Estimates only: a machine-learned model predicted what each named method would give, and no value below is a calculation or measurement. Some random noise has been added.

For the segregation energy per atom (most stable interface position minus a position inside the semiconductor) for magnesium occupying one Si site sitting between the a-Ga0.9Al0.1O1.5 film and the Si(001) surface (remark: an idealized interface; a learned potential made the glass), the ML-predicted DFT-r2SCAN value is -0.5 eV.
We report the ML-predicted DFT-r2SCAN segregation energy (best interface site versus semiconductor bulk, negative values favour pile-up) for interstitial gold at the boundary between Si(001) and a film of a-Zn0.7Zr0.3O1.3 (remark: an idealized interface; a learned potential made the glass) as about -1.8 eV.
Question: For Mg on Ge's site next to Te on Ge's site in diamond-cubic Ge (Fd-3m), what is the binding energy (positive if they attract) (between neutral defects) in ML-predicted DFT-HSE06? Answer: 2.09 eV.
[ML-predicted DFT-r2SCAN] The relaxed work of separation (cost per unit area of detaching the film, with the impurity on the more favourable face) for the TiAl(101)/Ti2N(101) boundary decorated with oxygen at 0.62 monolayer coverage (remark: not checked against measurements) is 2.3 J/m2.
Evaluating the pair binding energy (neutral defects, > 0 is attractive) for the scandium–iron complex (Scᵢ–Fe_W) in 2H-WSe₂ with ML-predicted DFT-HSE06 gives about 1.86 eV.
Going by ML-predicted DFT-HSE06, the E_bind (neutral defects, isolated defects minus complex) for the indium-antimony pair (In_Si–Sb_Ge) in zinc blende Si0.5Ge0.5 (long-range-ordered alloy) should be 1.7 eV.
When the Pd(001)/NbN(001) boundary decorated with 1.2e15 atoms/cm² of phosphorus (remark: this method has passed no lab check, and failed one on pairs that react) is treated with ML-predicted r2SCAN+rVV10, the relaxed separation work (lower of the values for leaving the impurity on the film or on the substrate) is 1.3 J/m2.
ML-predicted DFT-HSE06 puts the E_b (neutral pair from neutral constituents, energy released on pairing) for the (Al(i)–Mo(i)) defect complex in α-germanium at 1.5 eV.
The value we adopt for the ML-predicted DFT-HSE06 Eb (positive = bound) for neutral defects of the iron–sodium complex (Feᵢ–Naᵢ) in zinc telluride (ZnTe) (F4̄3m) is 1.08 eV.
For the relaxed interfacial work of separation for a film of In(101) on TaN-ended Ta2N(-12-11) with a sheet density of 7.8e14 boron atoms per cm² at the interface (remark: not checked against measurements), the ML-predicted DFT-r2SCAN value is 1.5 J/m2.
The ML-predicted DFT-HSE06 functional places the E_bind for neutral defects (positive if bound) for Sb on O's site next to interstitial Fe in α-quartz SiO2 (P3221) at 3.9 eV.
In the ML-predicted DFT-HSE06 description of the Co_Ge-F_i complex in zincblende Si0.5Ge0.5 (F-43m, ordered alloy phase), the E_bind (neutral pair from neutral constituents, energy cost of separating the pair) is about 1.1 eV.
The predicted interfacial segregation energy (energy at the preferred interface site, taking the semiconductor interior as zero) for beryllium occupying one Si site placed at the a-Al0.6Nd0.4O1.5-on-Si(001) interface (remark: an idealized interface; a learned potential made the glass), using ML-predicted DFT-r2SCAN, is about -1.55 eV.
